Learned estimates of DFT results (not first-principles results).

| formula | symmetry | system | method | remark | result |
|---|---|---|---|---|---|
| interface between amorphous Ta0.8Hf0.2O2.4 and MoS2 monolayer | - | - | ML-r2SCAN with hybrid band edges | a learned potential made the glass; this method failed a lab check | electron barrier 1.28 eV |
| CaMgBiCl | P3m1 | neutral Cl vacancy, Cl-rich | ML-r2SCAN+rVV10 | - | formation energy 4.37 eV |
| Rh(100) contact to InSe monolayer | - | - | ML-r2SCAN+rVV10 with HSE06 band edges | this method failed a lab check | electron barrier 0.70 eV |
| CoNiZr metallic glass (atomic ratio Co:Ni:Zr = 48:43:9) | - | - | ML-DFT-r2SCAN | a learned potential made the glass | density 8.72 g/cm³ |
| a-InAsSe (atomic ratio In:As:Se = 27:34:39) | - | - | ML-r2SCAN with HSE06's shift | a learned potential made the glass; this method failed a lab check | predicted Tauc gap 0.99 eV |
| Ag4AuY5 | P4/mmm | - | ML-DFT-r2SCAN | - | formation energy -0.44 eV per atom |
| rhombohedral La4Ti3O12(10-14) covered by monoclinic Ga4GeO8(001) | - | - | ML-r2SCAN+rVV10 with HSE06 band edges | - | valence offset (film less substrate) -0.70 eV |
| a-Si–B–O–N (33.1 at.% Si, 7.3 at.% B, 24.4 at.% O and 35.2 at.% N) | - | - | ML-r2SCAN+rVV10 | a learned potential made the glass | density 2.66 g/cm³ |